## SrTe2O7 (11-20) surface (No. 144)
ML-r²SCAN results
VBM depth below vacuum: 7.42 eV

## Cs2Cd2AsTeCl (I4mm), (112) surface
ML-r²SCAN results
VBM depth below vacuum: 3.93 eV

## MgMnSi2O6 (10-2) surface (No. 15)
ML-r²SCAN results
VBM depth below vacuum: 5.31 eV

## CaMgGe3O8 (R-3m), (10-17) surface
ML-r²SCAN results
VBM depth below vacuum: 6.79 eV